compound & symmetry & system & method & valence band maximum below the vacuum level [eV] \\
\hline
(112)-oriented Zr3TiPt4S16 surface & P-42c & from the bulk band edges & ML-DFT-HSE06 & 6.33 \\